Machine-learning estimates, not calculations

Calculations on P incorporated on the Si sublattice complexed with S incorporated on the Si sublattice in zinc-blende SiGe (ordered mixed crystal) with ML-HSE06 yield an E<sub>bind</sub> (P<sub>Si</sub><sup>+</sup> + S<sub>Si</sub><sup>+</sup> -> (P<sub>Si</sub>-S<sub>Si</sub>)<sup>2+</sup>, positive if bound) of -0.15 eV.
With ML-HSE06, we obtain for S incorporated on the O sublattice complexed with an interstitial vanadium atom in rock-salt magnesium monoxide an E<sub>bind</sub> (E<sub>F</sub> at the CBM, positive if bound) of 0.49 eV.
Calculations on K incorporated on the La sublattice complexed with an O-site vacancy in hexagonal lanthanum sesquioxide (P-3m1, No. 164) with ML-predicted HSE06 yield an E<sub>bind</sub> (K<sub>La</sub><sup>2-</sup> + V<sub>O</sub><sup>0</sup> -> (K<sub>La</sub>-V<sub>O</sub>)<sup>2-</sup>, positive if bound) of 0.07 eV.
With ML-predicted HSE06, we obtain for Na incorporated on the Be sublattice complexed with P incorporated on the O sublattice in bromellite (beryllium monoxide) an E<sub>bind</sub> (neutral defects, positive if bound) of 3.62 eV.
With ML-estimated HSE06, we obtain for N incorporated on the O sublattice complexed with a Si-site vacancy in quartz (silicon(IV) oxide) (P3<sub>2</sub>21, No. 154) an E<sub>bind</sub> (N<sub>O</sub><sup>-</sup> + V<sub>Si</sub><sup>4-</sup> -> (N<sub>O</sub>-V<sub>Si</sub>)<sup>5-</sup>, positive if bound) of -2.43 eV.
With ML-estimated HSE06, we obtain for Sr on Zn's site next to a vacancy of Zn in wurtzite ZnO (P63mc) an E<sub>bind</sub> (E<sub>F</sub> at midgap, positive if bound) of 0.5 eV.
With estimated HSE06, we obtain for a substitutional S dopant complexed with an interstitial Cl atom in carbon (C) (Fd-3m, No. 227) an E<sub>bind</sub> (S<sub>C</sub><sup>0</sup> + Cl<sub>i</sub><sup>0</sup> -> (S<sub>C</sub>-Cl<sub>i</sub>)<sup>0</sup>, positive if bound) of 2.31 eV.
With estimated HSE06, we obtain for La incorporated on the Al sublattice complexed with an interstitial H atom in zinc-blende aluminium arsenide (F-43m, No. 216) an E<sub>bind</sub> (La<sub>Al</sub><sup>0</sup> + H<sub>i</sub><sup>+</sup> -> (La<sub>Al</sub>-H<sub>i</sub>)<sup>+</sup>, positive if bound) of 0.42 eV.
Calculations on Be on Ga's site next to interstitial K in β-Ga2O3 (C2/m) with estimated HSE06 yield an E<sub>bind</sub> (Be<sub>Ga</sub><sup>0</sup> + K<sub>i</sub><sup>+</sup> -> (Be<sub>Ga</sub>-K<sub>i</sub>)<sup>+</sup>, positive if bound) of 0.54 eV.
With ML-HSE06, we obtain for interstitial H next to interstitial N in rutile TiO2 (P42/mnm) an E<sub>bind</sub> (neutral defects, positive if bound) of 1.56 eV.
With ML-estimated HSE06, we obtain for Ba on Al's site next to Y on Al's site in wurtzite AlN (P63mc) an E<sub>bind</sub> (Ba<sub>Al</sub><sup>0</sup> + Y<sub>Al</sub><sup>0</sup> -> (Ba<sub>Al</sub>-Y<sub>Al</sub>)<sup>0</sup>, positive if bound) of 0.15 eV.
Calculations on K incorporated on the In sublattice complexed with Si incorporated on the In sublattice in cubic diindium trioxide with ML-predicted HSE06 yield an E<sub>bind</sub> (K<sub>In</sub><sup>+</sup> + Si<sub>In</sub><sup>+</sup> -> (K<sub>In</sub>-Si<sub>In</sub>)<sup>2+</sup>, positive if bound) of 1.04 eV.
Calculations on a substitutional Ga dopant complexed with an interstitial Na atom in germanium-I with surrogate HSE06 yield an E<sub>bind</sub> (Ga<sub>Ge</sub><sup>-</sup> + Na<sub>i</sub><sup>+</sup> -> (Ga<sub>Ge</sub>-Na<sub>i</sub>)<sup>0</sup>, positive if bound) of 0.4 eV.
Calculations on Mg incorporated on the Si sublattice complexed with an interstitial Li atom in 4H-carborundum with surrogate HSE06 yield an E<sub>bind</sub> (Mg<sub>Si</sub><sup>0</sup> + Li<sub>i</sub><sup>+</sup> -> (Mg<sub>Si</sub>-Li<sub>i</sub>)<sup>+</sup>, positive if bound) of 0.75 eV.
Calculations on Li incorporated on the Ca sublattice complexed with an interstitial H atom in calcium difluoride (CaF<sub>2</sub>) (Fm-3m, No. 225) with surrogate HSE06 yield an E<sub>bind</sub> (Li<sub>Ca</sub><sup>0</sup> + H<sub>i</sub><sup>+</sup> -> (Li<sub>Ca</sub>-H<sub>i</sub>)<sup>+</sup>, positive if bound) of 0.71 eV.
With surrogate HSE06, we obtain for Sc incorporated on the Hf sublattice complexed with an interstitial F atom in hafnium zirconate (HfZrO<sub>4</sub>) (Pc, No. 7) (ordered mixed crystal) an E<sub>bind</sub> (E<sub>F</sub> at the CBM, positive if bound) of 0.03 eV.
Calculations on Mg incorporated on the Ga sublattice complexed with an interstitial Cr atom in wurtzite gallium mononitride (P6<sub>3</sub>mc, No. 186) with ML-estimated HSE06 yield an E<sub>bind</sub> (Mg<sub>Ga</sub><sup>-</sup> + Cr<sub>i</sub><sup>+</sup> -> (Mg<sub>Ga</sub>-Cr<sub>i</sub>)<sup>0</sup>, positive if bound) of 0.9 eV.
Calculations on Sc incorporated on the Ge sublattice complexed with an interstitial Fe atom in alpha-quartz germanium(IV) oxide with ML-estimated HSE06 yield an E<sub>bind</sub> (Sc<sub>Ge</sub><sup>-</sup> + Fe<sub>i</sub><sup>2+</sup> -> (Sc<sub>Ge</sub>-Fe<sub>i</sub>)<sup>+</sup>, positive if bound) of 2.31 eV.
With ML-HSE06, we obtain for Mn incorporated on the Hf sublattice complexed with an interstitial Li atom in monoclinic hafnium(IV) oxide (P2<sub>1</sub>/c, No. 14) an E<sub>bind</sub> (E<sub>F</sub> at the CBM, positive if bound) of 1.2 eV.
Calculations on Zn incorporated on the Sn sublattice complexed with Zr incorporated on the Sn sublattice in α-tin(II) oxide with ML-HSE06 yield an E<sub>bind</sub> (Zn<sub>Sn</sub><sup>0</sup> + Zr<sub>Sn</sub><sup>0</sup> -> (Zn<sub>Sn</sub>-Zr<sub>Sn</sub>)<sup>0</sup>, positive if bound) of 0.11 eV.
With estimated HSE06, we obtain for O incorporated on the S sublattice complexed with an interstitial O atom in 2H-tungsten(IV) sulfide (P6<sub>3</sub>/mmc, No. 194) an E<sub>bind</sub> (O<sub>S</sub><sup>0</sup> + O<sub>i</sub><sup>2-</sup> -> (O<sub>S</sub>-O<sub>i</sub>)<sup>2-</sup>, positive if bound) of 0.5 eV.
Calculations on an Al-site vacancy complexed with an Al-site vacancy in alpha-aluminum(III) oxide with ML-HSE06 yield an E<sub>bind</sub> (V<sub>Al</sub><sup>3-</sup> + V<sub>Al</sub><sup>3-</sup> -> (V<sub>Al</sub>-V<sub>Al</sub>)<sup>6-</sup>, positive if bound) of -2.18 eV.
Calculations on Ga incorporated on the Mo sublattice complexed with P incorporated on the S sublattice in molybdenite (moly disulfide) (P6<sub>3</sub>/mmc, No. 194) with ML-HSE06 yield an E<sub>bind</sub> (Ga<sub>Mo</sub><sup>0</sup> + P<sub>S</sub><sup>-</sup> -> (Ga<sub>Mo</sub>-P<sub>S</sub>)<sup>-</sup>, positive if bound) of 0.64 eV.
Calculations on Be incorporated on the Y sublattice complexed with C incorporated on the Y sublattice in bixbyite yttrium sesquioxide with surrogate HSE06 yield an E<sub>bind</sub> (Be<sub>Y</sub><sup>-</sup> + C<sub>Y</sub><sup>+</sup> -> (Be<sub>Y</sub>-C<sub>Y</sub>)<sup>0</sup>, positive if bound) of 1.16 eV.
Calculations on Ba incorporated on the Ga sublattice complexed with a P-site vacancy in zinc-blende gallium monophosphide with estimated HSE06 yield an E<sub>bind</sub> (Ba<sub>Ga</sub><sup>+</sup> + V<sub>P</sub><sup>+</sup> -> (Ba<sub>Ga</sub>-V<sub>P</sub>)<sup>2+</sup>, positive if bound) of 2.48 eV.
Calculations on a substitutional Ag dopant complexed with an interstitial C atom in diamond cubic elemental silicon with ML-HSE06 yield an E<sub>bind</sub> (E<sub>F</sub> at the CBM, positive if bound) of 1.45 eV.
Calculations on As on N's site next to a vacancy of Si in Si2N2O (Cmc21) with ML-estimated HSE06 yield an E<sub>bind</sub> (As<sub>N</sub><sup>0</sup> + V<sub>Si</sub><sup>0</sup> -> (As<sub>N</sub>-V<sub>Si</sub>)<sup>0</sup>, positive if bound) of 5.32 eV.
With ML-estimated HSE06, we obtain for Li incorporated on the Ga sublattice complexed with S incorporated on the As sublattice in ZB gallium monoarsenide an E<sub>bind</sub> (neutral defects, positive if bound) of 2.21 eV.
Calculations on Al incorporated on the Ga sublattice complexed with Zn incorporated on the Ga sublattice in CuAu-I ordered InGaAs<sub>2</sub> (P-4m2, No. 115) (ordered mixed crystal) with ML-estimated HSE06 yield an E<sub>bind</sub> (E<sub>F</sub> at the CBM, positive if bound) of -0.02 eV.
With ML-predicted HSE06, we obtain for Fe incorporated on the Si sublattice complexed with S incorporated on the O sublattice in zircon-type hafnium(IV) silicate an E<sub>bind</sub> (neutral defects, positive if bound) of 1.61 eV.
With estimated HSE06, we obtain for Be on Zr's site next to interstitial Mn in monoclinic ZrO2 (P21/c) an E<sub>bind</sub> (Be<sub>Zr</sub><sup>2-</sup> + Mn<sub>i</sub><sup>0</sup> -> (Be<sub>Zr</sub>-Mn<sub>i</sub>)<sup>2-</sup>, positive if bound) of 1.04 eV.
With ML-estimated HSE06, we obtain for Al on Zn's site next to interstitial Ni in ZnTe (F-43m) an E<sub>bind</sub> (neutral defects, positive if bound) of 0.12 eV.